Surrogate-model predictions

| crystal | method | remark | interfacial work of separation [J/m2] |
|---|---|---|---|
| OsB₂(210) (ruthenium diboride type)/AgMg(110) interface | estimated r2SCAN+rVV10 | this method has passed no lab check, and failed one on pairs that react | 2.44 |
| P2₁/c XeF₄(102̄) deposited on C2/m Ga₂O₃(100) | estimated r2SCAN+rVV10 | - | 0.23 |
| I4̄2m V₃S(100) deposited on I4/mmm Na₄OI₂(001) | estimated r2SCAN+rVV10 | this method failed a lab check: work of separation | 0.76 |
| YSi(010) (CrB type)/Pd(111) interface | estimated r2SCAN+rVV10 | this method has passed no lab check, and failed one on pairs that react | 3.59 |